Estimated by a model fitted to DFT

Crystal  Method  Remark  Work of separation [J/m²]
P4/mmm MnIr(112) on Pm-3m HoMg(100)  ML-estimated r²SCAN+rVV10  -  3.55
TmTl (111)/Pd3S (001) interface  ML-estimated r²SCAN+rVV10  -  3.51
Y3GaO6 (110)/Gd3GaO6 (110) interface  ML-estimated r²SCAN+rVV10  -  2.31
Pt3Ge (211)/MgAu (110) interface  ML-estimated r²SCAN+rVV10  -  2.71
ZrSiSe (001)/GaSb (110) interface  ML-estimated r²SCAN+rVV10  this method failed a lab check: work of separation  0.24
CuScS2 (11-20)/Na3OCl (100) interface  ML-estimated r²SCAN+rVV10  -  1.83
Ta2B (001)/t-ZrO2 (001) interface  ML-estimated r²SCAN+rVV10  this method failed a lab check: work of separation  2.34
TaN (10-10) (P-6m2)/Sr2TiO4 (001) interface  ML-estimated r²SCAN+rVV10  this method failed a lab check: work of separation  0.65
Cu2CdSnTe4 (101)/SiC2N4 (110) interface  ML-estimated r²SCAN+rVV10  -  0.4
W5Si3 (100)/NiTiO3 (10-11) interface  ML-estimated r²SCAN+rVV10  this method failed a lab check: work of separation  2.05
P41212 Ti5Si4(001) on Pm-3m TiTc(110)  ML-estimated r²SCAN+rVV10  -  3.84
TaB2 (10-11)/Ta3B2 (111) interface  ML-estimated r²SCAN+rVV10  -  4.49